formula & space group & method & root mean square (RMS) electron velocity on the Fermi surface [×10⁵ m/s] \\
\hline
Mo3NiAgN & P213 & ML-r2SCAN meta-GGA & 1.68 \\
Mg4 Ni2 Rh1 & No. 166 & ML-r2SCAN meta-GGA & 5.33 \\
Nb3 Sb1 V8 & No. 156 & ML-r2SCAN meta-GGA & 1.92 \\
S1 Sc3 Sr8 Te4 & No. 166 & ML-r²SCAN+rVV10 & 1.96 \\
Al6 Au1 Cu1 Y2 & No. 99 & ML-r2SCAN meta-GGA & 6.95 \\
MnRh2CoS8 & P2/m & ML-r2SCAN meta-GGA & 2.57 \\
SrPt5Si3 & Cmcm & ML-r2SCAN meta-GGA & 4.73 \\
Al3 C1 Zr5 & No. 193 & ML-r2SCAN meta-GGA & 2.93 \\
Ag6 Ga1 Sb1 & No. 25 & ML-r2SCAN meta-GGA & 9.0 \\
YPt2Zn5 & Immm & ML-r2SCAN meta-GGA & 7.29 \\
BaMgIn2Al & P3m1 & ML-r2SCAN meta-GGA & 7.05 \\
Hf2La3Ir2 & C2/m & ML-r2SCAN meta-GGA & 2.90 \\
Ga2 Ir3 Pd3 & No. 47 & ML-r2SCAN meta-GGA & 3.71 \\
Cu1 Pd2 Y1 & No. 225 & ML-r2SCAN meta-GGA & 6.68 \\
Bi1 Co1 Pu3 Ru1 Sc1 & No. 9 & ML-r2SCAN meta-GGA & 1.21 \\
Ca1 Cr1 Pd1 & No. 62 & ML-r2SCAN meta-GGA & 3.27 \\
Hf2 In3 Sc1 & No. 123 & ML-r2SCAN meta-GGA & 5.60 \\
VCrIrSi & F-43m & ML-r2SCAN meta-GGA & 3.14 \\
Pd1 Pt5 Sc4 & No. 12 & ML-r2SCAN meta-GGA & 4.29 \\
ordered Mg$_{2}$PtGe$_{0.5}$Si$_{0.5}$ & No. 187 & ML-r2SCAN meta-GGA & 8.4 \\
ZrC (zirconium carbide) & No. 225 & ML-r2SCAN meta-GGA & 6.70 \\
Ru4 Ta1 Ti3 & No. 47 & ML-r2SCAN meta-GGA & 5.68 \\
C1 Fe2 Si2 Zr2 & No. 12 & ML-r2SCAN meta-GGA & 2.81 \\
Mg3 Pt2 Sn3 & No. 63 & ML-r2SCAN meta-GGA & 7.17 \\
Ca3 Pd2 Sb3 & No. 63 & ML-r2SCAN meta-GGA & 5.02 \\
Ca2 Co1 Ga1 In2 Rh2 & No. 71 & ML-r2SCAN meta-GGA & 4.08 \\
Li1 Mg1 Pd1 Sb1 & No. 216 & ML-r2SCAN meta-GGA & 5.42 \\
K1 P2 Zr6 & No. 189 & ML-r2SCAN meta-GGA & 2.55 \\
EuAgSeCl & P4mm & ML-r2SCAN meta-GGA & 1.58 \\
CaIn4Pd5 & P4/mmm & ML-r2SCAN meta-GGA & 8.6 \\
Ga2 Hf1 & No. 194 & ML-r2SCAN meta-GGA & 4.61 \\
CoRuRhP2 & F222 & ML-r2SCAN meta-GGA & 2.69 \\